# Values estimated by a neural network for real and hypothetical materials (not calculations)

With ML-HSE06 hybrid DFT, we obtain for HfPt6Sn in P4/mmm a predicted band gap of 0.0 eV.

With ML-r2SCAN meta-GGA, we obtain for Ca4Ag2Pd in R-3m a plasma frequency of 3.7 eV.

Calculations on N-site O (O_{N}) in ordered Ga0.75Al0.25N in Cm with ML-HSE06 hybrid DFT (remark: further charges may be stable) yield a transition level above valence band (+1/0) of 3.7 eV.

With ML-r2SCAN meta-GGA, we obtain for ordered Hf0.875Zr0.125O2 in P1 an energy of formation of -3.8 eV/atom.

Calculations on the (010) face of Mg2AsPO7 in Cm (from the bulk band edges) with ML-HSE06 hybrid DFT yield an ionization energy of 8.1 eV.

With ML-r2SCAN+rVV10, we obtain for amorphous Sr51Zn27Si22 oxide (remark: a learned potential made the glass) a Young's modulus of 63 GPa.

With ML-r2SCAN meta-GGA, we obtain for the neutral Sc vacancy (V_{Sc}) in Sc2Ti2O7 in C2/m (Sc-rich limit) a defect formation energy of 14.4 eV.

Calculations on Cu2MgGeTe4 in I-42m (temperature: 300) with ML-r2SCAN+rVV10 yield a mean lattice thermal conductivity with one isotope of each element at 300 K by the Boltzmann equation in r2SCAN of 6 W/(m K).